Surrogate-model predictions

ML-estimated HSE06 predicts that the nearest-neighbour configuration of the O interstitial and interstitial K in α-quartz SiO2 (remark: shallow levels aren't counted) has a position of the +2/+1 level above the VBM of 0 eV.